Approximate values: calculated results with some random noise added.

For As_Ge on the film side of the a-Ti0.33(Si,Ge)0.67/Si0.5Ge0.5 contact (sample 2, site 5, neighbors: 5 Ti + 1 Ge + 1 Si), approximate r2SCAN (VASP, unrelaxed, k points: 4) gives the impurity segregation energy from the bulk as -1.09 eV.
The short answer is that the approximate DFT (r2SCAN) minimum computed energy of the pair at 4.6 Å relative to the pair at its shortest separation (total charge -3) for the C_O-In_Hf complex in monoclinic hafnium(IV) oxide is -0.1 eV.
If you need the hole Schottky barrier for an AuCu3/GaN (10-10) Schottky contact (remark: this method failed its lab check), approximate r2SCAN with HSE06 band edges gives 2.41 eV.
What does approximate hybrid DFT (HSE06) give for the transition level (0/2-) above Ev of the In_Ge-F_i complex in diamond-cubic germanium (Fd-3m)? -0.15 eV.
Evaluating the Ec(In0.1875Al0.8125As0.125Sb0.875) - Ec(In0.3125Al0.1875Ga0.5Sb) for In0.3125Al0.1875Ga0.5Sb/In0.1875Al0.8125As0.125Sb0.875 on GaSb(001) with approximate HSE06+SOC gives about 0.2 eV.
Within approximate r2SCAN+rVV10 with HSE06 band edges, the Ec(GaSe) - Ec(HfS2) for the GaSe/HfS2 vdW heterojunction comes to about 1.35 eV.
The approximate r2SCAN (VASP, relaxed) value of the electron Schottky barrier shift ΔφBn for P_Si at the a-Co0.50Si0.50/Si contact (plane 4, site 1, 4 Si neighbours, sample 2) is -0.72 eV.
For Ga on Al's site next to Si on Al's site in wurtzite AlN (P63mc), the E_bind (energy cost of separating the pair) for neutral defects at the approximate hybrid DFT (HSE06) level of theory is -0.55 eV.
The approximate HSE06+SOC functional places the Ev(AlN) - Ev(In0.125Al0.75Ga0.125N) for the AlN–In0.125Al0.75Ga0.125N heterointerface, (0001) orientation, at the in-plane lattice constant of In0.0625Al0.9375N (remark: this method failed a lab check: barrier for holes) at -0.4 eV.
Checked the approximate hybrid DFT (HSE06) transition level (+/-) below Ec for Si_B in BN (boron nitride) (F-43m) and got -0.5 eV.
Within approximate hybrid DFT (HSE06), the donor ionization energy (+/0) for the Mn_Ga-Si_Ga complex in wurtzite gallium mononitride (P63mc) comes to 2.0 eV.
This section concerns V_Mg-mediated Be_Mg diffusion in rock-salt magnesium monoxide (2- charge state), whose highest saddle-point energy for solute jumps in approximate DFT (r2SCAN) is about 0.27 eV.
[approximate hybrid DFT (HSE06)] The migration barrier for 3D diffusion for Fe migration by the interstitial mechanism in In2O3 (Ia-3, bixbyite, charge +3, unpaired electrons: 5) is about 0.8 eV.
Evaluating the transition level (3+/0) below Ec for the B_C-V_Si complex in 4H-carborundum (P63mc) (remark: B_C–v_Si(0) can rearrange into a lower defect; B_C–v_Si can rearrange into a lower defect) with approximate hybrid DFT (HSE06) gives 3.2 eV.
Within the approximate hybrid DFT (HSE06) approximation, the E_bind (energy cost of separating the pair) for neutral defects for Li on Be's site next to interstitial H in wurtzite BeO (P63mc) takes the value 6.46 eV.
